Crystal & Symmetry & Functional & Young's modulus [GPa] \\
\hline
Lu3Fe2Si3 & Cmcm & ML-r2SCAN meta-GGA & 185 \\